crystal	symmetry	system	method	γ_surf [J/m²]
Sn4ZrGe4MoN14	Cm	(22-1) surface	ML-r²SCAN	1.57
Y3Ni4Zn7 (20-1)	No. 12	-	ML-r²SCAN	1.35
Gd2Ni2Rh (100)	No. 37	-	ML-r²SCAN	1.40
TaCuGe (001)	No. 139	-	ML-r²SCAN	1.59
Sb2SeS2	Pnma	(100) surface	ML-r²SCAN+D4	0.18
VSn (001)	No. 129	-	ML-r²SCAN	0.50
Li12Ca4HfO14 (001)	No. 4	-	ML-r²SCAN	0.72
BaCu3O4 (001)	No. 65	-	ML-r²SCAN	0.66